Estimates, from a fitted model

Columns: ML-estimated direct gap [eV]; ML-estimated highest phonon frequency [wavenumbers]
CsSm$_2$CuS$_4$ = 1.96 310
SrDyCsTe$_3$ = 2.20 160
Cs2AgBiBr4.8I1.2 = 2.47 170
HfInFeSeCl$_7$ = 2.51 370
Rb$_2$Se$_{0.96}$Te$_{0.04}$Cl$_6$ = 3.43 320
BiS0.83Se0.17I = 1.54 280
Fe$_{1.7}$V$_{0.3}$O$_3$ = 1.95 710
Sm3Lu6SbO12 = 3.08 640
Fe2Os2O7 = 0.44 710
Li$_2$P$_4$O$_{11}$ = 8.01 1300
Na$_2$Hg$_3$S$_3$O$_{10}$ = 4.56 1100
CaAl$_{10}$Si$_2$Ge$_2$C$_8$ = 2.46 770
Ga$_4$SiC$_4$ (P6$_3$mc, no. 186) = 2.67 880
VLi$_3$S$_4$ = 2.61 520
Ca3Al2As4 (Pnma) = 1.66 370
PrCrRe$_6$O$_{24}$ = 3.29 1100